Estimated by a model fitted to DFT

Crystal & Functional & Remark & Work of separation [J/m²] \\
\hline
cubic AlP(100)/hexagonal YCuO$_{2}$(10-10) junction & ML-r2SCAN+rVV10 & - & 1.4 \\
orthorhombic OsP$_{2}$(101)/cubic ZnAl$_{2}$O$_{4}$(100) junction & ML-r2SCAN+rVV10 & - & 2.3 \\
corundum-type Cr$_{2}$O$_{3}$(01-12)/HfO$_{2}$(010) [Pbca] junction & ML-r2SCAN+rVV10 & - & 3 \\
orthorhombic MoGe$_{2}$(101)/rhombohedral Sb$_{2}$TeSe$_{2}$(0001) junction & ML-r2SCAN+rVV10 & this method failed a lab check: work of separation & 0.8 \\
B1 NdTe(100)/CuAu-I-type MnPt(001) junction & ML-r2SCAN+rVV10 & - & 2 \\
Fm-3m ScSb(100) on Pm-3m ZrRu(100) & ML-r2SCAN+rVV10 & - & 2.9 \\
Cmcm HfGe2(010) on Fm-3m CaO(100) & ML-r2SCAN+rVV10 & this method failed a lab check: work of separation & 0.9 \\
ζ-Fe2N-type V$_{2}$C(010)/zircon-type HfSiO$_{4}$(101) junction & ML-r2SCAN+rVV10 & this method failed a lab check: work of separation & 2.2 \\
hexagonal Zr(0001)/tetragonal Mo$_{5}$Si$_{3}$(101) junction & ML-r2SCAN+rVV10 & - & 4.3 \\
Fm-3m Cu(110) on Pnma ZrGe(001) & ML-r2SCAN+rVV10 & - & 2.7 \\
cubic ScPt(111)/A15 W(111) junction & ML-r2SCAN+rVV10 & - & 4.1 \\
HfO$_{2}$(011) [Pbca]/trigonal Rb$_{2}$PtC$_{2}$(10-10) junction & ML-r2SCAN+rVV10 & - & 0.9 \\